Estimates, from a fitted model

Columns: ML-estimated bulk modulus [GPa]; ML-estimated atomic volume [Å³]; ML-estimated enthalpy of formation [eV per atom]; ML-estimated thermal conductivity [W/mK]
Fe$_{2}$Te$_{4}$O$_{10.56}$S$_{0.44}$: 45, 14.77, -1.3, 1.60
Ta0.9W0.1: 210, 17.85, -0.03, 41.3
GaAlS$_{3}$: 44, 21.5, -1.2, 2.13
Pd2Ni: 180, 13.58, -0.04, 94
Be$_{0.74}$Ga$_{0.26}$: 110, 10.33, -0.01, 72
Rb$_{3}$Sb$_{2}$Cl$_{9}$: 15, 31.8, -1.5, 0.50
ReFeCl$_{6}$: 16, 23.9, -0.9, 1.34
Re$_{3}$B$_{2}$: 400, 10.95, -0.27, 27.7